Within ML-r2SCAN+U, monoclinic Cu8FeMn11Y4O26 in #4 is found to have a bulk modulus B0 of 139 GPa. orthorhombic PbBi3TaO9 in #39 was studied in ML-r2SCAN+rVV10, where its bulk modulus B0 equals 94 GPa.